Task: estimate the ML-r²SCAN result for Sr2Ga2Sn3GePd8 (P4mm).
Answer: DOS at the Fermi level 0.45 per eV per atom

Task: estimate the ML-r²SCAN result for Sc4CuRu3 (I4/mmm).
Answer: DOS at the Fermi level 0.45 per eV per atom

Q: What does ML-r²SCAN give for Ag₁₆Bi₅Se₃S₆ (P4/mmm, tetragonal)?
A: The DOS at the Fermi level is 0.19 per eV per atom.

Task: estimate the ML-r²SCAN result for BaRuZnGa₂ (P4/mmm, tetragonal).
Answer: DOS at the Fermi level 0.29 per eV per atom

Task: estimate the ML-r²SCAN result for Ir₃Rh₄Hg (P4/mmm, tetragonal).
Answer: DOS at the Fermi level 1.0 per eV per atom

Task: estimate the ML-r²SCAN result for Y₄Ta₂In₃N₃ (C2/c, monoclinic).
Answer: DOS at the Fermi level 0.30 per eV per atom

Task: estimate the ML-r²SCAN result for Ta₂TiNi₁₄Ag (P4/mmm, tetragonal).
Answer: DOS at the Fermi level 0.39 per eV per atom

Task: estimate the ML-r2SCAN+U result for K₃Cd₂O₈ (R3̄m, rhombohedral).
Answer: DOS at the Fermi level 0.39 per eV per atom

Task: estimate the ML-r²SCAN result for HfLa₃Mg₂C₂ (P3m1, trigonal).
Answer: DOS at the Fermi level 0.65 per eV per atom

Task: estimate the ML-r²SCAN result for Mg₅AuPd₄ (P4/mmm, tetragonal).
Answer: DOS at the Fermi level 0.32 per eV per atom

Task: estimate the ML-r²SCAN result for YIr₃C₂ (P6/mmm, hexagonal).
Answer: DOS at the Fermi level 0.38 per eV per atom

Q: What does ML-r²SCAN give for ordered La₃Ga₀.₅Al₀.₅ (Fm3̄m, cubic)?
A: The DOS at the Fermi level is 1.3 per eV per atom.